Machine-learning estimates, not calculations

compound	theory	remark	interfacial work of separation [J/m^2]
La(111) in contact with LiTaO3(11−20)	ML-predicted r2SCAN+rVV10	this method failed a lab check: a work of adhesion's change between two substrates	1.8
tetragonal Zr3Te(110) deposited on rhombohedral NiS(02-21)	ML-predicted r2SCAN+rVV10	-	4.49
I4/mmm NbPd3(112) on P21/c MoO2(010)	ML-predicted r2SCAN+rVV10	-	2.07
P-6m2 ZrTe(10-10) on P63/mmc Zr2InN(0001)	ML-predicted r2SCAN+rVV10	-	2.07
antifluorite Li2O(111) deposited on hexagonal Li3P(0001)	ML-predicted r2SCAN+rVV10	-	0.62
rhombohedral Bi(0001) deposited on hexagonal BeO(10-10)	ML-predicted r2SCAN+rVV10	this method failed a lab check: work of separation	0.36
I4/mmm NbPd3(101) on P-421m BaSe3(100)	ML-predicted r2SCAN+rVV10	this method failed a lab check: work of separation	3.4
Ce(111) in contact with MoSi2(110)	ML-predicted r2SCAN+rVV10	this method has passed no lab check, and failed one on pairs that react	2.93
P63/mmc Hf(10-11) on Pnma TiB(001)	ML-predicted r2SCAN+rVV10	-	5.36
Pt(001) in contact with ScB2(10−11)	ML-predicted r2SCAN+rVV10	this method has passed no lab check, and failed one on pairs that react	4.6
Pm-3m HoTl(111) on Fd-3m C(100)	ML-predicted r2SCAN+rVV10	this method failed a lab check: work of separation	3.28
pyrite-type CuS2(110) deposited on cubic MgAu(100)	ML-predicted r2SCAN+rVV10	-	2.92